Surrogate-model predictions

Calculations on Au(100)/CuAl(10-1) with surrogate r²SCAN+rVV10 yield a work of separation per unit area of 2.9 J m⁻².